Estimates for ideal, clean interfaces

CuTe (001) deposited on Al5C3N (0001) by ML-predicted r²SCAN+rVV10 (remark: this method failed a lab check: work of separation) => work of separation 0.33 J/m²
Fm-3m InTe(111) on C2/m Ni3Sn4(001) by ML-predicted r²SCAN+rVV10 => work of separation 1.3 J/m²
I4/m Nb5Te4(100) on P6/mmm YB2(10-10) by ML-predicted r²SCAN+rVV10 => work of separation 1.6 J/m²
SnSe (100) (Pnma) deposited on SrZnF4 (112) by ML-predicted r²SCAN+rVV10 => work of separation 0.34 J/m²
Fm-3m Pd(110) on P63/mmc MoTe2(0001) by ML-predicted r²SCAN+rVV10 (remark: this method failed a lab check: work of separation) => work of separation 1.62 J/m²
Zn2PN3 (100) deposited on Bi2MgO6 (101) by ML-predicted r²SCAN+rVV10 => work of separation 2.22 J/m²
VNi3 (001) deposited on PbS (100) by ML-predicted r²SCAN+rVV10 (remark: this method failed a lab check: work of separation) => work of separation 2.33 J/m²
YGe3 (010) deposited on Sr2NI (0001) by ML-predicted r²SCAN+rVV10 (remark: this method failed a lab check: work of separation) => work of separation 0.55 J/m²
P-6m2 WC(10-10) on Pm-3m VRh3(100) by ML-predicted r²SCAN+rVV10 => work of separation 5.65 J/m²
Mo2C (101) deposited on cubic GeTe (111) by ML-predicted r²SCAN+rVV10 (remark: this method failed a lab check: work of separation) => work of separation 2.4 J/m²
Au (001) bonded to Y-ended aluminium diboride-structured YB2 (0001) by ML-predicted r²SCAN+rVV10 (remark: this method has passed no lab check, and failed one on pairs that react) => work of separation 3.49 J/m²
Dy (10-10) deposited on TmAu (100) by ML-predicted r²SCAN+rVV10 => work of separation 2.8 J/m²
Im-3m Na(111) on Pnnm NiSb2(010) by ML-predicted r²SCAN+rVV10 => work of separation 1.46 J/m²
hexagonal NbN (10-10) deposited on SrCN2 (11-20) by ML-predicted r²SCAN+rVV10 (remark: this method failed a lab check: work of separation) => work of separation 0.93 J/m²
TaMoN (001) deposited on AlB2 (10-11) by ML-predicted r²SCAN+rVV10 => work of separation 1.55 J/m²
Ta2N (10-10) deposited on Nb3Si (110) by ML-predicted r²SCAN+rVV10 => work of separation 4.85 J/m²
Fm-3m Co2MnSi(111) on I4/mcm Hf2Si(001) by ML-predicted r²SCAN+rVV10 => work of separation 4.59 J/m²
ilmenite-type CaSnO3 (0001) deposited on BaMg2P2 (0001) by ML-predicted r²SCAN+rVV10 => work of separation 1.05 J/m²
Mo5Si3 (110) deposited on monoclinic HfO2 (10-1) by ML-predicted r²SCAN+rVV10 (remark: this method failed a lab check: work of separation) => work of separation 1.64 J/m²
HoRh (110) deposited on YSe (100) by ML-predicted r²SCAN+rVV10 => work of separation 1.5 J/m²
P4/mmm NbRu(111) on Fd-3m Si(100) by ML-predicted r²SCAN+rVV10 (remark: this method failed a lab check: work of separation) => work of separation 4.5 J/m²
FeB (110) deposited on BeTe (100) by ML-predicted r²SCAN+rVV10 (remark: this method failed a lab check: work of separation) => work of separation 1.38 J/m²
Fm-3m LaS(100) on Pm-3m BaZrO3(100) by ML-predicted r²SCAN+rVV10 (remark: this method failed a lab check: work of separation) => work of separation 1.7 J/m²
TiGe2 (111) deposited on ZrAl3 (001) by ML-predicted r²SCAN+rVV10 => work of separation 2.35 J/m²
Nb6C5 (021) deposited on TaB (010) by ML-predicted r²SCAN+rVV10 => work of separation 4.16 J/m²
Ba (110) bonded to rock salt-structured NbN (001) by ML-predicted r²SCAN+rVV10 (remark: this method has passed no lab check, and failed one on pairs that react) => work of separation 1.11 J/m²
RhSi (110) deposited on ScRh3 (110) by ML-predicted r²SCAN+rVV10 => work of separation 4.3 J/m²
Ti3AlN (111) deposited on SrS (100) by ML-predicted r²SCAN+rVV10 (remark: this method failed a lab check: work of separation) => work of separation 0.96 J/m²
P6322 Ni3N(0001) on Cmcm Nb2B3(111) by ML-predicted r²SCAN+rVV10 => work of separation 4.51 J/m²
NbO (100) deposited on Ti3AlC (110) by ML-predicted r²SCAN+rVV10 => work of separation 4.58 J/m²
TiRu (110) deposited on LaPb3 (110) by ML-predicted r²SCAN+rVV10 => work of separation 2.35 J/m²
Fm-3m Cu(100) on P6/mmm LaCu2(10-10) by ML-predicted r²SCAN+rVV10 => work of separation 2.93 J/m²